SrCa2PtO5 (Immm); ML-DFT (r2SCAN); Poisson ratio 0.295